compound, functional, remark, Young's modulus E [GPa]
"amorphous In-Se-Te-Si (29 at.% Se, 22 at.% Te and 12 at.% Si, balance In)", ML-r²SCAN+rVV10, a learned potential made the glass, 29.3
"amorphous ZrON (42.4 at.% Zr, 2.9 at.% O and 54.7 at.% N)", ML-r²SCAN+rVV10, a learned potential made the glass, 162
"amorphous tungsten lanthanum gallium oxide (La/(W+La+Ga) = 0.31, Ga/(W+La+Ga) = 0.08)", ML-r²SCAN+rVV10, a learned potential made the glass, 44.7
amorphous Zr oxynitride with 22% N, ML-r²SCAN+rVV10, a learned potential made the glass, 147
"amorphous hafnium lanthanum zirconium oxide (La/(Hf+La+Zr) = 0.13, Zr/(Hf+La+Zr) = 0.12)", ML-r²SCAN+rVV10, a learned potential made the glass, 136
"Fe-P-Co glass (27 at.% P and 12 at.% Co, balance Fe)", ML-DFT (r2SCAN), a learned potential made the glass; the modulus is about 15% above a fully relaxed glass's, 154
amorphous H43Si26C31 at 1.766 g/cm³, ML-r²SCAN+rVV10, a learned potential made the glass, 74
amorphous silicon lithium oxide (Si0.97Li0.03O1.955), ML-r²SCAN+rVV10, a learned potential made the glass, 68
amorphous tungsten hafnium oxide (W0.78Hf0.22O2.78), ML-r²SCAN+rVV10, a learned potential made the glass, 43.9
amorphous titanium hafnium tellurium oxide (Ti0.64Hf0.32Te0.04O2), ML-r²SCAN+rVV10, a learned potential made the glass, 126
"amorphous ZnHfMgON (29.4 at.% Zn, 14.7 at.% Hf, 4.9 at.% Mg, 25.5 at.% O and 25.5 at.% N)", ML-r²SCAN+rVV10, a learned potential made the glass, 117
"amorphous P-H (21 at.% H, balance P, mass density 2.332 g cm⁻³)", ML-r²SCAN+rVV10, a learned potential made the glass, 74